Machine-learning estimates, not calculations

We ran ML-r²SCAN on Mo_i migration in cuprite cuprous oxide (doubly positive) and found that its migration barrier is 0.76 eV.
We ran ML-estimated r²SCAN on Be_i migration in zinc-blende boron nitride (doubly positive) and found that its migration barrier is 1.62 eV.
We ran ML-predicted r²SCAN on H_i migration in zinc-blende ZnTe (singly negative) and found that its migration barrier is 0.85 eV.
When the Ge–vacancy pair moving on the Zr sublattice in tetragonal zirconia (net charge -4) is calculated with surrogate HSE, the migration barrier is 3 eV.
When the Be–vacancy pair moving on the Ca sublattice in fluorite-type calcium fluoride (doubly negative) is calculated with ML-r²SCAN, the migration barrier is 1.43 eV.
When W_i migration in bixbyite indium oxide (doubly positive) is calculated with ML-estimated HSE, the migration barrier is 1.89 eV.
We ran surrogate r²SCAN on Mo_i migration in rutile germanium dioxide (doubly positive) and found that its migration barrier is 1.84 eV.
We ran ML-estimated r²SCAN on As_i migration in bixbyite yttrium oxide (singly positive) and found that its migration barrier is 1.11 eV.
We ran estimated r²SCAN on Fe_i migration in diamond-cubic silicon (triply positive) and found that its migration barrier is 0.87 eV.
When Ti_i migration in zinc-blende cadmium telluride (net charge 0) is calculated with estimated r²SCAN, the migration barrier is 0.9 eV.
We ran surrogate r²SCAN on Zr_i migration in 4H-silicon carbide (doubly positive) and found that its migration barrier is 2.22 eV.
We ran ML-estimated HSE on As_i migration in wurtzite zinc oxide (singly positive) and found that its migration barrier is 1.01 eV.
When Ru migration by the interstitial mechanism in InGaAs2 [P-4m2] (ordered zinc-blende, charge +1) is calculated with ML-estimated HSE, the migration barrier is 0.54 eV.
When Cl migration by the vacancy mechanism in ZrSiO4 [I41/amd] (zircon-type, on O's site, paired with a vacancy of O, charge +3) is calculated with ML-estimated r²SCAN, the migration barrier is 2.66 eV.
We ran surrogate r²SCAN on As_i migration in rhombohedral yttrium oxyfluoride (net charge +5) and found that its migration barrier is 2.42 eV.
We ran ML-predicted r²SCAN on Au_i migration in wurtzite gallium nitride (singly negative) and found that its migration barrier is 0.98 eV.